Formula	Symmetry	Method	Predicted band gap [eV]
Li6GeS4	P42/nmc	ML-HSE06	2.28